Estimates, from a fitted model

U0.83Ti2.17O6? ML-estimated formation enthalpy is -3.51 eV/atom.